Estimates, from a fitted model

compound | ML-estimated bandgap [electron-volts]
Cu2P2Pt0.92Pd0.08S6 1.67
Ga0.2In0.8P 1.62
EuGa3AgSe6 1.98
BaY₂S₄ 2.95
Mg3Sb0.4975Bi1.4925Te0.009Se0.001 0.18
BaHf3.68Zr0.32ScN7 2.21
BaGeN2 3.27
Ag₂HgGeSe₄ 0.95